Estimated by a model fitted to DFT

Formula	Space group	System	Theory	Remark	Result
monoclinic ZrO2	P21/c	nitrogen–tellurium defect pair (NO–TeO)	ML-estimated HSE06	-	E_bind (N_{O}′ + Te_{O}^{••} → (N_{O}–Te_{O})^{•}, energy cost of separating the pair) 1.79 eV
4H-SiC	-	tin–copper defect pair (Sn_{Si}–Cu_{i})	ML-HSE06	-	E_bind (Sn_{Si}^{×} + Cu_{i}^{•} → (Sn_{Si}–Cu_{i})^{•}, energy cost of separating the pair) 0.11 eV
wurtzite GaN	P63mc	Cl on N's site next to Y on Ga's site	ML-predicted HSE06	-	E_bind (Cl_{N}^{••} + Y_{Ga}^{×} → (Cl_{N}–Y_{Ga})^{••}, energy cost of separating the pair) 0.13 eV
m-HfO2	-	beryllium–lithium defect pair (BeHf–LiHf)	estimated HSE06	shallow levels aren't counted	(-2/-3) triple acceptor level below the conduction band 3.81 eV
ordered Hf0.5Zr0.5O2	Pc	aluminum–strontium defect pair (AlZr–SrZr), ordered alloy structure	ML-predicted HSE06	shallow levels aren't counted	(-1/-3) transition level above the valence band 1.85 eV
BN	P63/mmc	Al migration by the interstitial mechanism, hexagonal, charge -1	ML-HSE06	-	migration barrier 0.46 eV
alpha-quartz GeO2	P3121	C on O's site next to Fe on Ge's site	estimated HSE06	shallow levels aren't counted	(+4/+3) transition level above the valence band 0.37 eV
beta-Si3N4	P63/m	Ca on Si's site next to Ge on Si's site	ML-estimated HSE06	-	E_bind (neutral defects, energy cost of separating the pair) 0.23 eV
bixbyite In2O3	-	vacancy–chlorine defect pair (Vac_{In}–Cl_{i})	ML-HSE06	-	E_bind (neutral defects, energy cost of separating the pair) 2.35 eV
2H-AlN	-	lanthanum–yttrium defect pair (LaAl–YAl)	ML-predicted HSE06	-	E_bind (Fermi level at the valence band maximum, energy cost of separating the pair) -0.11 eV
α-Al2O3	R-3c	arsenic–nitrogen defect pair (AsO–NO)	ML-predicted HSE06	-	E_bind (neutral defects, energy cost of separating the pair) 1.53 eV